Crystal; Symmetry; Case; Functional; Result
K3P6N11; P4132; -; ML-r2SCAN meta-GGA; bulk modulus −V(∂P/∂V) 70 GPa
Al2GaFe3O6F6; P1; at 300 K; ML-r²SCAN+U; frequency ω at which the normalized cumulative κ_L reaches 50% 77 1/cm
Al3La8Mn2Sb3O24; P-1; -; ML-r²SCAN+U; saturation magnetisation μ_0M_s 0.00 T
CsPrMgSe3; Cmcm; -; ML-r²SCAN+rVV10; zero-point energy 24 meV per atom
Ca2Ni3PdAs4; P-4m2; -; ML-r2SCAN meta-GGA; bare conduction-electron plasma energy E_p 3.9 eV
BaAc2Si3O10; P21/m; -; ML-r²SCAN shifted to the HSE06 gap; long-wavelength index of refraction 1.7
V10CrMo8Ir; Ama2; -; ML-r2SCAN meta-GGA; reflectance at 633 nm 62 %
Bi2Ga2Cr2O9; Pbam; -; ML-r²SCAN and HSE06; highest LO frequency of the IR-active modes 808 1/cm
Cu2ZnSiS4 (010) (Pmn21) deposited on RhF3 (0001) (R-3c); -; -; ML-r²SCAN+rVV10 with HSE06 band edges; CBO (Cu2ZnSiS4 relative to RhF3) 0.4 eV
Eu9Mo2Ir3Ru6; Pnma; -; ML-r2SCAN meta-GGA; Debye temp. 194 K
SrCaAlGe2; I-4m2; -; ML-r2SCAN meta-GGA; plasma frequency along the direction where it is lowest 2.6 eV
NdSF; P21/c; at 300 K; ML-r²SCAN+rVV10; percent 4-phonon contribution to τ⁻¹ of heat-carrying phonons 4.9